Estimated by a model fitted to DFT

Crystal; Theory; Work of separation W_sep [J/m^2]
β′-TaRu(110) deposited on orthorhombic CuTe(001); ML-r²SCAN+rVV10; 2